Sc$_2$AlSn (space group No. 123) by ML-r²SCAN -> 650 nm reflectance 49.7 %
Ac2O3 (space group P-3m1) by ML-DD-r²SCANH with spin-orbit coupling -> DD-r2SCANH minimum direct gap minus fundamental gap 0.202 eV
eulytite (bismuth orthosilicate) by ML-HSE -> RI 1.93
SrCoO$_2$Br (space group No. 63) by ML-r²SCAN+U -> estimated minimum direct band gap 2.40 eV